# ML estimates for real and hypothetical materials (not first-principles results)

Crystal & Space group & System & Theory & Remark & E_form at the VBM (q = +2) [eV] \\
\hline
CdAl2S4 & Pnma & Cd vacancy, in the growth that favours it most & ML-r2SCAN+rVV10 with HSE06 band edges & further charges may be stable & 0.39 \\